Formula; Space group; Theory; Static relative permittivity
Al2SSn; I-42d; ML-r2SCAN meta-GGA; 14.1
Na3MoN3; Cc; ML-r2SCAN meta-GGA; 10.1
Ba5TiIn2P4O20; P-1; ML-r²SCAN0; 11.8
BiInO3; Pnma; ML-r2SCAN meta-GGA; 52.4
Mo2O13P2V3; Cm; ML-r²SCAN+U and HSE06; 10.3
VPO5; P4/m; ML-r²SCANh; 12.4
CaMg4O5; P21; ML-r2SCAN meta-GGA; 10.8
Mg3SnTe4; I-42m; ML-r²SCAN and r²SCAN+rVV10; 11.4
SrAg2SiS4; I222; ML-r²SCAN and r²SCAN+rVV10; 11.6
Hf2O6Te; C2/c; ML-r2SCAN meta-GGA; 23.7
Al2O7Zr2; C2/m; ML-PBE0; 10.9
BaO9Si4; P321; ML-r2SCAN meta-GGA; 8.6
brownmillerite Fe2O5Sr2; Ima2; ML-r²SCAN+U and HSE06; 18.0
Cl6O9Se7Si8V2; P-1; ML-r²SCAN+U and HSE06; 4.79
cubic double perovskite O6Sr2WZn; -; ML-r2SCAN meta-GGA; 34.6
Cl6LiNaPu; P-31c; ML-r²SCAN+U and HSE06; 6.8
C7H10CoN2O11; P-1; ML-r²SCAN+U and HSE06; 4.87
GaSbSeSn; P3m1; ML-r²SCAN and r²SCAN+rVV10; 13.5
H6Na2O6Zr; P21/c; ML-r2SCAN meta-GGA; 9.5
Li6LaAs3; R3m; ML-r²SCANh; 21.5
BaC2O5; Pna21; ML-HSE06 hybrid DFT; 6.7
GaLiMgS3; Cc; ML-HSEsol; 7.0
Ag3As4B3Dy3P; I-43d; ML-r2SCAN meta-GGA; 25.2
InThS3; Pnma; ML-r²SCAN and HSE06; 28.4